These calculated values have been blurred a little, so none is exact

Crystal	Space group	System	Method	Migration barrier for 3D percolation [eV]
ZnSe	F-43m	Mn diffusing interstitially, zinc-blende, charge state +2, unpaired electrons: 5	approximate DFT (r2SCAN)	0.58